Surrogate-model predictions

According to estimated DFT-HSE06, Re on In's site next to a vacancy of In in bixbyite In2O3 (Ia-3) has an E_bind (positive if bound) for Re_In••• + Vac_In′′′ -> (Re_In-Vac_In)× of 3.84 eV.
According to estimated DFT-HSE06, Cd on Sn's site next to a vacancy of Sn in rutile SnO2 (P42/mnm) has an E_bind (positive if bound) for E_F at the VBM of 2.17 eV.
At the ML-predicted DFT-HSE06 level, Liᵢ-Be_Zr in hafnium zirconate (HfZrO₄) (No. 7) (an ordered alloy) (remark: shallow levels aren't counted) shows a charge-state transition level (+/−) referenced to the VBM of 1.14 eV.
According to ML-predicted DFT-HSE06, Mo_Si-Ba_Si in sinoite (disilicon dinitride oxide) has an E_bind (positive if bound) for Ba_Si× + Mo_Si•• -> (Ba_Si-Mo_Si)•• of 0.92 eV.
At the ML-estimated DFT-r2SCAN level, interstitial palladium (Pdᵢ) diffusion in β-trisilicon tetranitride (q = +2) shows a migration barrier of 0.39 eV.
At the estimated DFT-HSE06 level, Ti on B's site next to interstitial vanadium (V, which isn't a vacancy) in BN (F-43m) shows an E_bind (positive if bound) for Ti_B• + vanadiumᵢ• -> (Ti_B-vanadiumᵢ)•• of 0.59 eV.
According to surrogate DFT-HSE06, Te_O-Na_Zn in zinc monoxide (ZnO) (remark: shallow levels aren't counted) has a charge-state transition level (+/0) referenced to the VBM of 1.01 eV.
According to ML-DFT-HSE06, diffusion of the O_Te-Vac_Te complex in cadmium(II) telluride (CdTe) (q = +1) has a migration barrier of 1.61 eV.
According to estimated DFT-HSE06, O on F's site next to interstitial vanadium (V, which isn't a vacancy) in CaF2 (Fm-3m) has an E_bind (positive if bound) for neutral defects of 4.34 eV.
At the ML-estimated DFT-r2SCAN level, interstitial titanium (Tiᵢ) diffusion in polar orthorhombic hafnium(IV) oxide (q = +1) shows a migration barrier of 2.75 eV.
At the estimated DFT-HSE06 level, Feᵢ-Se_P in gallium monophosphide (GaP) shows an E_bind (positive if bound) for Se_P• + Feᵢ• -> (Se_P-Feᵢ)•• of -0.47 eV.
According to ML-estimated DFT-HSE06, Ge on Al's site next to W on Al's site in wurtzite AlN (P63mc) (remark: shallow levels aren't counted) has a charge-state transition level (2+/+) referenced to the VBM of 3.43 eV.
According to ML-estimated DFT-HSE06, Mnᵢ-Crᵢ in indium gallium zinc oxide (InGaZnO₄) (No. 10) (an ordered alloy) has an E_bind (positive if bound) for Crᵢ× + Mnᵢ× -> (Crᵢ-Mnᵢ)× of 0.78 eV.
According to estimated DFT-HSE06, Be on Si's site next to P on Si's site in α-quartz SiO2 (P3221) has an E_bind (positive if bound) for Be_Si′ + P_Si• -> (Be_Si-P_Si)× of 1.54 eV.
At the surrogate DFT-HSE06 level, interstitial tantalum (Taᵢ) diffusion in zinc-blende ZnS (q = +4) shows a migration barrier of 1.72 eV.
According to ML-estimated DFT-HSE06, Cl_Si-Cl_C in 4H-carborundum (remark: shallow levels aren't counted) has a charge-state transition level (+/0) referenced to the VBM of 2.24 eV.